Surrogate-model predictions

Calculations on a defect pair of a S atom occupying an O lattice site and a Cr interstitial in antiferrodistortive SrTiO3 with surrogate HSE06 (remark: shallow levels aren't counted) yield a transition level ε(+7/+5) measured from the VBM of 1.04 eV. With estimated r²SCAN, we obtain for Al interstitial migration in diamond-cubic Si (net charge 0) a migration barrier of 1.34 eV.